Machine-learned estimates follow: all values approximate what the named method would give, and none is a calculation or measurement. Some random noise has been added.

Our ML-estimated hybrid DFT (HSE06) estimate of the binding energy (positive if they attract) (between neutral defects) for a boron-for-indium substitution complexed with an interstitial tungsten atom in cubic In2O3 is 2.90 eV.
With the ML-estimated hybrid DFT (HSE06) functional, the complex binding energy (positive if bound) for neutral defects for an indium–titanium defect pair (In_Ga–Ti_Ga) in gallium nitride works out to 1.22 eV.
At the ML-estimated hybrid DFT (HSE06) level, the pairing energy for neutral defects (positive means attraction) for the magnesium–fluorine complex (Mg_Si–Fᵢ) in alpha-quartz SiO₂ (P3₂21, no. 154) is 2.2 eV.
Property: pair binding energy for neutral pair from neutral constituents (positive if bound); system: H on O's site next to P on In's site in bixbyite In2O3 (Ia-3); ML-estimated hybrid DFT (HSE06) value: -0.3 eV.
Next is substitutional lanthanum on the indium site complexed with a gallium vacancy (La(In)–V(Ga)) in CuAu-I ordered In0.5Ga0.5As (alloy in an ordered configuration), where ML-estimated hybrid DFT (HSE06) puts the complex binding energy for neutral defects (positive = bound) at about 0.9 eV.
The entry for a complex of Y on the Mo sublattice and the Te_Se substitutional defect at nearest-neighbour separation in ML MoSe2 records the ML-estimated hybrid DFT (HSE06) binding energy (drop in energy from two distant neutral defects to one neutral pair) as 0.60 eV.
For reference, the ML-estimated hybrid DFT (HSE06) binding energy (positive if they attract) (between neutral defects) for a copper–silicon defect pair (Cu(Hf)–Si(O)) in HfO2 (Pca21, orthorhombic) is 6.28 eV.
In the case of the Pt_Si-Te_N complex in beta-Si3N4, the pair binding energy (energy released on pairing) for neutral defects from ML-estimated hybrid DFT (HSE06) is 6.5 eV.
Modelling a pair made of C replacing O and C replacing O in fluorite ceric oxide with ML-estimated hybrid DFT (HSE06), one finds that the binding energy of the complex (neutral defects, > 0 is attractive) is 3.4 eV.
Entry for ML MoSe2 containing one H atom in place of a host Se atom and an extra Al atom on the monolayer as nearest neighbours: ML-estimated hybrid DFT (HSE06) binding energy (cost of moving the two defects far apart, all species neutral) = 2.12 eV.
Method: ML-estimated hybrid DFT (HSE06); property: neutral binding energy (referenced to the two isolated neutral defects, positive if pairing is favoured); structure: a complex of Zn substituting for Te and a vacant Te site at nearest-neighbour separation in ML MoTe2; value: 0.9 eV.
Going by ML-estimated hybrid DFT (HSE06), the binding energy E$_{b}$ for neutral pair from neutral constituents (positive if bound) for the (V$_{\mathrm{O}}$–Sb$_{\mathrm{Hf}}$) defect complex in monoclinic HfZrO$_{4}$ (hafnium zirconium oxide) (Pc, monoclinic, ordered alloy phase) should be 1.8 eV.
At the ML-estimated hybrid DFT (HSE06) level, the binding energy (positive if they attract) (between neutral defects) for an antimony-for-oxygen substitution complexed with vanadium in an interstitial position in alpha-aluminum oxide (R-3c) is about 4.6 eV.
Based on ML-estimated hybrid DFT (HSE06), the binding energy (positive if they attract) (between neutral defects) for substitutional vanadium on the beryllium site next to substitutional germanium on the beryllium site in bromellite (BeO) is estimated at 0.1 eV.
Q: What is the ML-estimated hybrid DFT (HSE06) complex binding energy (neutral pair from neutral constituents, energy cost of separating the pair) for a defect pair of a Cl atom occupying an O lattice site and a Si atom occupying an O lattice site in beta-gallium(III) oxide? A: -0.19 eV.
When a nearest-neighbor Ba(Ga)–Ruᵢ pair in alpha-gallium mononitride is treated with ML-estimated hybrid DFT (HSE06), the binding energy of the complex for neutral pair from neutral constituents (positive if bound) is 3.19 eV.
For S occupying one Se site and As on the Mo sublattice side by side in ML MoSe2 (remark: all defects neutral), we find the ML-estimated hybrid DFT (HSE06) defect-pair binding energy to be 0.47 eV.
Question: For Ba_Ga-Cr_Ga in wurtzite GaN, what is the binding energy (positive if they attract) (between neutral defects) in ML-estimated hybrid DFT (HSE06)? Answer: about 1.6 eV.
